Properties predicted by machine learning for real and hypothetical materials.

Rb4Gd2MgHfO8 (space group Cmcm) by ML-HSE06+D3 → predicted VBM–CBM gap 4.79 eV
K2HgSnS4 (space group I-4) by ML-DD-r²SCANH with spin-orbit coupling → predicted VBM–CBM gap 3.24 eV
CaGaOsO5 (space group C2/c) by ML-DFT-HSE06 → predicted VBM–CBM gap 2.23 eV
AgLi2NbSi4O12 (space group P4/mbm) by ML-DFT-HSE06 → predicted VBM–CBM gap 4.50 eV
YRhMoO6 (space group P-31c) by ML-DFT-HSE06 → predicted VBM–CBM gap 2.25 eV
Sr9Ni6Bi3N20O7 (space group F-43m) by ML-DFT-HSE06 → predicted VBM–CBM gap 0.05 eV
Y20Zr9P32 (space group R32) by ML-DFT-HSE06 → predicted VBM–CBM gap 0.00 eV
Fr2Se (space group Cmcm) by ML-GW (G₀W₀@r²SCAN) → predicted VBM–CBM gap 2.76 eV
CoPd2ZrO6 (space group P1) by ML-DFT-HSE06 → predicted VBM–CBM gap 1.25 eV
Sr3Sb14 (space group P21/c) by ML-DFT-HSE06 → predicted VBM–CBM gap 0.87 eV
Y4Hf9Cd2N12 (space group P-3) by ML-DFT-HSE06 → predicted VBM–CBM gap 0.00 eV
RbZnRhI6 (space group P312) by ML-DFT-HSE06 → predicted VBM–CBM gap 2.31 eV
Cu8Sn15IrO40 (space group P1) by ML-DFT-HSE06 → predicted VBM–CBM gap 2.06 eV
Sc3TlH3RhS8 (space group P2/c) by ML-DFT-HSE06 → predicted VBM–CBM gap 2.02 eV
ReTeSe (space group F-43m) by ML-G0W0 with spin-orbit coupling → predicted VBM–CBM gap 0.55 eV
BiGaO3 (space group P2/c) by ML-DFT-HSE06 → predicted VBM–CBM gap 3.59 eV